LaOAt (space group P4/nmm, no. 129) by ML-r2SCAN+rVV10 => density 7.45 g/cm³
Sr2Pd (space group Pnma, no. 62) by ML-r2SCAN+rVV10 => density 4.71 g/cm³
In3Ag2As4 (space group C2/m, no. 12) by ML-r2SCAN+rVV10 => density 6.93 g/cm³
Cs3Y3Cr2Si7 (space group P-62m, no. 189) by ML-r²SCAN => density 4.05 g/cm³